Properties predicted by machine learning for real and hypothetical materials (not first-principles results).

the junction between BaZr0.25Ge0.75O3 and PbSnO3, coherently strained to (001)-oriented NaTa0.25Nb0.75O3 was studied in an ML model of a dielectric-dependent hybrid + spin-orbit coupling (remark: this method failed a lab check), where its hole barrier from the first layer into the second equals -0.63 eV.
Within an ML model of a dielectric-dependent hybrid + spin-orbit coupling, the junction between LaGa0.75Sc0.25O3 and SrSnO3, coherently strained to (001)-oriented BaTiO3 (remark: this method failed a lab check) is found to have a hole barrier from the first layer into the second of 0.71 eV.
the junction between KTa0.5Sb0.5O3 and Sr0.5Pb0.5HfO3, coherently strained to (001)-oriented BaHf0.5Zr0.5O3 was studied in an ML model of a dielectric-dependent hybrid + spin-orbit coupling (remark: this method failed a lab check), where its hole barrier from the first layer into the second equals -0.83 eV.
the junction between β-Al1.5Ga0.5O3 and β-In0.25Ga1.75O3, coherently strained to (001)-oriented β-Ga2O3 was studied in an ML model of a dielectric-dependent hybrid + spin-orbit coupling (remark: this method failed a lab check), where its hole barrier from the first layer into the second equals -0.28 eV.